Approximate values: calculated results with some random noise added.

For H_i diffusion in ordered ferroelectric Hf0.5Zr0.5O2 (singly negative), the migration barrier Em in the [0 0 1] direction expected from approximate r2SCAN is 1.14 eV.
Estimated migration barrier for 3D percolation for interstitial vanadium diffusion in bixbyite In2O3 (net charge +5) (approximate r2SCAN): 1.76 eV.
For a system consisting of Pd_i diffusion in β-Si3N4 (net charge 0), the approximate r2SCAN migration barrier Em in the [0 0 1] direction is about 0.26 eV.
We consider H_i diffusion in α-quartz GeO2 (singly positive), for which the approximate HSE06 migration barrier for 3D percolation is 0.06 eV.
The approximate r2SCAN ΔEm for migration in the (0 0 1) plane for migration of the Be_La–V_La pair in hexagonal La2O3 (net charge -4) (remark: The guest and the vacancy have formal charges of one sign, so they may repel, and be kept together only by the definition) is about 0.73 eV.
The migration barrier Em in the [0 0 1] direction obtained with approximate HSE06 for C_i diffusion in polar orthorhombic HfO2 (net charge +4) is about 0.5 eV.
For Pd_i diffusion in hexagonal La2O3 (doubly positive), the approximate r2SCAN ΔEm for migration in the (0 0 1) plane is 1.68 eV.
Here the migration barrier Em in the [0 1 0] direction for Br_i diffusion in β-Ga2O3 (singly negative) (remark: In r2SCAN a form with the displaced host atom further from the guest, or the host further rearranged, lies up to 0.2 eV below the lowest compact form) is given by approximate r2SCAN as about 0.7 eV.
The migration barrier Em in the [0 0 1] direction obtained with approximate HSE06 for Si migration by the interstitial mechanism in GeO2 (P42/mnm, rutile, charge +4) is about 1.4 eV.
Entry for migration of the Cl_Se–V_Se pair in bulk 2H-WSe2 (singly positive): approximate r2SCAN ΔEm for migration in the (0 0 1) plane = about 3.27 eV.
We consider Sb_i diffusion in orthorhombic Si2N2O (singly negative), for which the approximate r2SCAN migration barrier Em in the [0 0 1] direction is 1.42 eV.
The table lists the approximate HSE06 migration barrier Em in the [0 0 1] direction for Pt migration by the interstitial mechanism in GeO2 (P3121, α-quartz, charge 0) as 0.05 eV.
Note on Sn migration by the interstitial mechanism in GeO2 (P42/mnm, rutile, charge +4): migration barrier Em in the [0 1 0] direction with approximate HSE06 is about 2.65 eV.
